Machine-learning estimates for known or invented materials (not simulated directly):

ML-r²SCAN with HSE06 band edges run on titanium phosphide on diamond(111) (remark: this method failed a lab check) finished: n-type Schottky barrier = 4.1 eV
ML-r²SCAN with HSE06 band edges run on MoPt2Si3 on gallium nitride (10-10) (remark: this method failed a lab check) finished: n-type Schottky barrier = 0.8 eV
ML-r²SCAN with HSE06 band edges run on VIr on aluminum nitride (10-10) (remark: this method failed a lab check) finished: n-type Schottky barrier = 2.8 eV
ML-r²SCAN with HSE06 band edges run on Pd5B2 on germanium(111) (remark: this method failed a lab check) finished: n-type Schottky barrier = 0.7 eV
ML-r²SCAN with HSE06 band edges run on Pt7Cu on AlGaN2(000-1) (remark: this method failed a lab check) finished: n-type Schottky barrier = 2.2 eV
ML-r²SCAN with HSE06 band edges run on Pb on N-terminated diamond(001) (remark: this method failed a lab check) finished: n-type Schottky barrier = 3.4 eV
ML-r²SCAN with HSE06 band edges run on WIr on zinc oxide (0001) (remark: this method failed a lab check) finished: n-type Schottky barrier = -0.2 eV
ML-r²SCAN with HSE06 band edges run on niobium digermanide on cadmium telluride (001) (remark: this method failed a lab check) finished: n-type Schottky barrier = 0.4 eV
ML-r²SCAN with HSE06 band edges run on Ta3B4 on GaN(0001) (remark: this method failed a lab check) finished: n-type Schottky barrier = 1.3 eV
ML-r²SCAN with HSE06 band edges run on Ti4P3 on O-terminated diamond(110) (remark: this method failed a lab check) finished: n-type Schottky barrier = 3.2 eV
ML-r²SCAN with HSE06 band edges run on IrO2 on ZnO(0001) (remark: this method failed a lab check) finished: n-type Schottky barrier = 1.2 eV
ML-r²SCAN with HSE06 band edges run on YPd3 on GaP(001) (remark: this method failed a lab check) finished: n-type Schottky barrier = 1.1 eV
ML-r²SCAN with HSE06 band edges run on Co on AlGaN2(000-1) (remark: this method failed a lab check) finished: n-type Schottky barrier = 2.1 eV
ML-r²SCAN with HSE06 band edges run on HfC on 4H-SiC(0001) (remark: this method failed a lab check) finished: n-type Schottky barrier = 1.5 eV
ML-r²SCAN with HSE06 band edges run on ZrCu5 on AlGaAs2(001) (remark: this method failed a lab check) finished: n-type Schottky barrier = 0.8 eV
ML-r²SCAN with HSE06 band edges run on Nb3Pt on silicon(111), with interfacial As (remark: this method failed a lab check) finished: n-type Schottky barrier = 0.4 eV
ML-r²SCAN with HSE06 band edges run on NiAs on ZnO(000-1) (remark: this method failed a lab check) finished: n-type Schottky barrier = 0.5 eV
ML-r²SCAN with HSE06 band edges run on rhodium germanide on 4H-SiC(0001) (remark: this method failed a lab check) finished: n-type Schottky barrier = 1.5 eV
ML-r²SCAN with HSE06 band edges run on CaAl2 on germanium(111) (remark: this method failed a lab check) finished: n-type Schottky barrier = 0.5 eV
ML-r²SCAN with HSE06 band edges run on ZrRuSi on InGaAs2(001) (remark: this method failed a lab check) finished: n-type Schottky barrier = -0.1 eV
ML-r²SCAN with HSE06 band edges run on nickel on O-terminated diamond(111) (remark: this method failed a lab check) finished: n-type Schottky barrier = 3.9 eV
ML-r²SCAN with HSE06 band edges run on ZrGa2 on 3C-SiC(110) (remark: this method failed a lab check) finished: n-type Schottky barrier = 0.6 eV
ML-r²SCAN with HSE06 band edges run on YRh on silicon(110), with interfacial Ga (remark: this method failed a lab check) finished: n-type Schottky barrier = 0.5 eV
ML-r²SCAN with HSE06 band edges run on tungsten diphosphide on aluminum nitride (10-10) (remark: this method failed a lab check) finished: n-type Schottky barrier = 2.1 eV